{"formula": "(112)-oriented Mn2Mg5Ge surface", "sg": "P4/mmm, #123", "xc": "ML-DFT (r2SCAN)", "γ_surf [J/m^2]": 0.89}
{"formula": "VS2/1L-α-In2Se3 (octahedral In down) junction", "xc": "ML-r2SCAN+rVV10 with HSE06 band edges", "remark": "this method failed a lab check", "Schottky barrier Φ_n [eV]": 0.24}
{"formula": "TaRuSb (110) on a SnWO4 (010) substrate, lattice match 2", "xc": "ML-r2SCAN+rVV10 with HSE06 band edges", "valence band offset (TaRuSb relative to SnWO4) [eV]": 1.12}
{"formula": "TlCl (110)/orthorhombic CsPbBr3 (010) stack", "xc": "ML-r2SCAN+rVV10", "remark": "this method failed a lab check", "ideal work of separation [J/m^2]": 0.41}
{"formula": "amorphous SiO2/HfO2 with a mixed-oxide dipole layer (75% Rb, 25% Y)", "xc": "ML-DFT (r2SCAN)", "remark": "a learned potential made the glass; this method failed a lab check; the HfO2 is largely crystalline", "ΔVt [V]": -1.736}
{"formula": "MgTiO3 (0001) on a GaSb (110) substrate", "xc": "ML-r2SCAN+rVV10 with HSE06 band edges", "valence band offset (MgTiO3 relative to GaSb) [eV]": -3.05}
{"formula": "Cu2Mo2O5", "sg": "P-43m, #215", "xc": "ML-DFT-PBEsol", "estimated electronic band gap [eV]": 0.00}
{"formula": "a-Co-Y-Si (19 at.% Y and 9 at.% Si, balance Co)", "xc": "ML-DFT (r2SCAN)", "remark": "a learned potential made the glass", "material density [g/cm³]": 7.06}